About these data: all values are estimated by a machine-learned model of the named method and are neither calculated nor measured. Some random noise has been added.

When TiN(110) (rock salt structure) coated with Ta(110), with an amount of N equivalent to 0.55 ML at the boundary (remark: not checked against measurements) is treated with ML-r2SCAN, the work of separation (relaxed separated slabs minus the joined interface, per unit area, with the impurity on its preferred side) is about 2.5 J/m².
As for the Zn interstitial in the first coordination shell of Si on the Sn sublattice in litharge-type SnO, the neutral-pair binding energy with ML-HSE06 comes out at 1.3 eV.
Next is the nearest-neighbour pair of the Sr-on-Ce substitution and the C-on-O substitution in fluorite CeO2, where ML-HSE06 puts the pair dissociation energy (energy needed to split the neutral pair into isolated neutral defects) at -0.19 eV.
The segregation energy per dopant atom for an extra Nb atom between lattice sites placed at the Ti3Cu4-on-Si(001) interface (remark: an idealized interface), according to ML-r2SCAN, is about -1.55 eV.
In the ML-HSE06 description of a complex of an interstitial Al atom and the Fe_i defect at nearest-neighbour separation in rutile SnO2, the pair binding energy (energy of the isolated neutral defects minus that of the neutral pair) is -0.9 eV.
Note that the ML-r2SCAN work of separation (relaxed, with the impurity staying on whichever surface gives the lower energy) for a film of Nb(110) on Ti-ended Ti5Si3(0001) (Mn5Si3 structure) with C at 4.2 atoms per nm² at the interface (remark: not checked against measurements) is 3.2 J/m².
The ML-r2SCAN number for the bulk-to-interface segregation energy of the Te-on-Si substitution at the interface of HfGa3 on Si(110) (remark: an idealized interface) is about -1.96 eV.
